| Crystal | Space group | Theory | Remark | Maximum zone-center phonon frequency (no LO-TO splitting) [cm-1] |
|---|---|---|---|---|
| GdMg4Zr10O12 | P2 | ML-r2SCAN | without LO-TO splitting | 561 |
| Cu$_2$ZnSnSe$_3$S | Cm | ML-r2SCAN | without LO-TO splitting | 303 |